Surrogate-model predictions

zinc-blende BAs, Cl on the As sublattice paired with a single P atom replacing As at nearest-neighbour distance
functional: surrogate HSE06
reaction energy gain for Cl_As(+1) + P_As(0) → Cl_As–P_As(+1): 0.17 eV